Surrogate-model predictions for known or invented materials (not first-principles results):

formula & symmetry & theory & absorption coefficient at 589 nm from direct transitions [per μm] \\
\hline
Ga2Sn2O5 & Ccc2 & ML-r²SCAN+rVV10 shifted to the HSE06 gap & 0.0 \\